Machine-learning estimates, not calculations

surrogate r2SCAN+rVV10 predicts that Cmcm ZrSi2(021) on R-3m SrSn2As2(0001) has an interface separation energy of 0.89 J m⁻².